Surrogate-model predictions

Q: What does ML-estimated r2SCAN+rVV10 give for Ti(0001) [P6₃/mmc]/Y₂BiO₂(103) [I4/mmm]?
A: The work of separation is 2.59 J/m².

Task: estimate the ML-estimated r2SCAN+rVV10 result for Pa(101) [I4/mmm]/Ag₂BaGeS₄(110) [I4̄2m] (remark: this method failed a lab check: work of separation).
Answer: work of separation 2.75 J/m²

Task: estimate the ML-estimated r2SCAN+rVV10 result for Ho(101̄0) [P6₃/mmc]/TiGa₃(101) [I4/mmm].
Answer: work of separation 3.14 J/m²

Task: estimate the ML-estimated r2SCAN+rVV10 result for the BN(0001) (layered boron nitride structure)–Cu(111) interface (remark: this method failed its lab check).
Answer: work of separation 0.42 J/m²